# A fitted model's guesses

ML-r²SCAN gives orthorhombic CaB5O7F3 (Cmc2_1, orthorhombic) a vibrational zero-point energy of 116 meV per atom.

ML-r²SCAN with HSE06 band edges gives the point defect C_P in cubic AlP (F-43m, cubic) (in the growth that favours it most) (remark: further charges may be stable) a ΔEf(q = 0) with the Fermi energy at the VBM of 2.24 eV.